According to ML-r2SCAN+rVV10, amorphous Ta0.64Si0.3Ca0.06O2.26 (remark: a learned potential made the glass) has an E_form of -3.0 eV per atom. At the ML-r2SCAN+rVV10 level, amorphous Si0.67Sn0.28In0.05O1.975 (remark: a learned potential made the glass) shows an E_form of -2.5 eV per atom. According to ML-r2SCAN+rVV10, amorphous Ge21Si15Te39Se25 (remark: a learned potential made the glass) has an E_form of -0.1 eV per atom. At the ML-r2SCAN level, amorphous B3Co67Mo4P26 (remark: a learned potential made the glass) shows an E_form of -0.2 eV per atom. At the ML-r2SCAN+rVV10 level, amorphous Si29Mg14Se38Te19 (remark: a learned potential made the glass) shows an E_form of -0.5 eV per atom. According to ML-r2SCAN+rVV10, amorphous In61Y24Sn15 oxide (remark: a learned potential made the glass) has an E_form of -2.3 eV per atom. At the ML-r2SCAN+rVV10 level, amorphous As18Ga3Te79 (remark: a learned potential made the glass) shows an E_form of 0.1 eV per atom. According to ML-r2SCAN+rVV10, amorphous Ba42B32Ti20Zr6 oxide (remark: a learned potential made the glass) has an E_form of -3.2 eV per atom. According to ML-r2SCAN+rVV10, silicon aluminum tantalum oxide glass (Al/(Si+Al+Ta) = 0.15, Ta/(Si+Al+Ta) = 0.1) (remark: a learned potential made the glass) has an E_form of -3.0 eV per atom. According to ML-r2SCAN+rVV10, amorphous Si66Y20W14 oxynitride with 18% N (remark: a learned potential made the glass) has an E_form of -2.7 eV per atom. At the ML-r2SCAN+rVV10 level, amorphous As28Ge18B54 (remark: a learned potential made the glass) shows an E_form of 0.1 eV per atom. At the ML-r2SCAN+rVV10 level, amorphous Ga22In16Te62 (remark: a learned potential made the glass) shows an E_form of -0.3 eV per atom.